Be2BiN4Sb (#31), V(Sb) by ML-hybrid DFT (HSE06) (remark: further charges may be stable) -> (1+/0) thermodynamic transition level above the valence band edge 1.46 eV
Ca3O12Se4Zn (#88) by ML-DFT (r2SCAN) -> predicted Eg 4.61 eV
amorphous boron lanthanum oxide (B0.57La0.43O1.5) by ML-DFT (r2SCAN) (remark: a learned potential made the glass) -> static dielectric constant 13.5
a-Al-Hf-Mg-O-N (cation ratio Al:Hf:Mg = 77:21:2, N/(N+O) = 0.12) by an ML model of a learned potential -> mass density ρm 4.03 g cm⁻³
P2RuZr (#63) by ML-r²SCAN+rVV10 -> Drude plasma energy ħΩ_p 3.70 eV
a-Si–Te–Se (28 at.% Si, 39 at.% Te and 33 at.% Se) by ML-DFT (r2SCAN) (remark: a learned potential made the glass) -> static dielectric constant 8.6
LiF(001) (rock salt type)–Ir(001) interface by ML-r²SCAN+rVV10 with HSE06 band edges -> n-type Schottky barrier 6.67 eV
AsBO10Si2Tb(001) surface (#62) by ML-DFT (r2SCAN) (remark: 4f levels left out) -> VBM depth below vacuum 7.83 eV
HfAg3 (Pmmn), (100) surface by ML-r²SCAN+rVV10 -> work function Φ 4.52 eV
AgLuS2 (#156) by ML-DFT (r2SCAN) (remark: without LO-TO splitting) -> highest phonon wavenumber at q = 0 (without LO–TO splitting) 328 cm-1
a-SiLaTaOx (Si:La:Ta = 63:31:6) by ML-DFT (r2SCAN) (remark: a learned potential made the glass) -> predicted bandgap energy with band tails included 4.42 eV
In0.25Al0.75P/GaAs0.375P0.625 on AlAs0.25P0.75(001) by ML-HSE06+SOC (remark: this method failed a lab check) -> conduction band offset Ec(GaAs0.375P0.625) − Ec(In0.25Al0.75P) 0.45 eV
TaON (C2/m), interstitial Ni by an ML model of the study of a defect (r²SCAN, against HSE06's band edges) (remark: further charges may be stable) -> mid-gap defect formation energy in the most favourable chemical-potential limit 0.40 eV
C8H21O4PS (#2) by ML-r²SCAN+rVV10 -> CBM effective mass 1.74 m₀
MnZn4Ir2W2Se9O4 (P-1) by ML-r²SCAN and r²SCAN+rVV10 -> clamped-ion dielectric permittivity ε(∞) 9.6
single-layer BiOBr/Ru(0001) by ML-r²SCAN+rVV10 -> work of separation without relaxation 0.60 J m⁻²